Output of a DFT surrogate for known or invented materials (not first-principles results)

At the ML-r2SCAN level, Au3CuAl4 [P4/mmm] shows an enthalpy of formation of -0.31 eV/atom.

According to ML-r2SCAN, a dilute Al solute in Ag [Fm-3m] has a ΔH_sol (elemental solute reference) of -0.16 eV.

According to ML-HSE06 + SOC, the interface of In0.4375Al0.3125Ga0.25As with Al0.75Ga0.25As on InP(110) (remark: this method failed a lab check) has a valence band discontinuity ΔE_v (positive if higher in In0.4375Al0.3125Ga0.25As) of 0.11 eV.

According to ML-r2SCAN+rVV10, a-Zr0.51Sr0.35Si0.14O1.65 (remark: a learned potential made the glass) has a density ρ of 4.63 g/cc.

According to ML-r2SCAN, the (10-10) surface of TiPt3Pb2C6 [P31m] has an E_vac − E_F of 4.48 eV.

At the ML-r2SCAN+rVV10 with HSE06 band edges level, P-4m2 Ga2AsP(100) [zincblende (110)] on F-43m CdTe(111)B shows a valence band discontinuity ΔE_v (positive if higher in Ga2AsP) of 0.18 eV.

At the ML-r2SCAN level, amorphous zirconia covered by largely disordered Tl3Mg (remark: a learned potential made the glass; this method failed a lab check) shows an effective work function of 3.69 eV.

At the ML-r2SCAN level, amorphous Fe80B10Cr10 (remark: a learned potential made the glass; the modulus is about 15% above a fully relaxed glass's) shows a Young's modulus E of 149 GPa.